Estimates, from a fitted model

# ML-estimated C_11 [GPa]
Co₀.₀₆Ir₀.₉₄: 569
Ti0.05Hf0.95O0.94: 370
K₀.₁Na₀.₉I: 29
K₃MgGa₃F₁₄: 90
Ge₀.₉₈Si₀.₀₂O₂: 120
CuSi: 180
KMg₃NiCl₉: 51
antimony pentafluoride [P6₃/mmc]: 31
Y₃CdGeAs₅: 120
B2HoFe2C: 320
Rb₃V: 9
Fe₀.₃I₀.₇: 32
bismuth phosphide: 110
B2Ga [I4/mcm]: 380
sodium titanium phosphate: 150
Ba₃Cd₃S₁₁P₂: 65
Cs₄RbMn₂Br₉: 24
Ni₀.₆Mg₀.₄H₂: 130
BaNaF₃: 100
PrCoSi₅: 200
K0.92Na0.08 [Im-3m]: 4.6
Fe2S3 [I-43d]: 80
GdSm₁₂Ru₄: 75
NaCdF₃: 120
Yb₀.₉₆Lu₀.₀₄Mg₂: 61
BiAu₄: 150
Au₁.₉₉I₀.₀₁Pb₀.₉₅₁ [Fd3̄m]: 120
Ti₀.₇V₀.₃: 140
HoNi₂B₂N: 320
As₃In₅Te₃: 67
Rb₀.₉₇Cs₀.₀₃ [Im3̄m]: 3.3
NbCrCu: 270